MnGeTeO6 (Pna21) (at 300 K) was studied in ML-r2SCAN+U, where its heat capacity weighted anharmonic linewidth percent of frequency equals 1.23.

YP<sub>3</sub>O<sub>9</sub> (yttrium polyphosphate) (P4<sub>2</sub>/m, No. 84) was studied in ML-r2SCAN, where its strongest infrared line's intensity equals 2418 km/mol.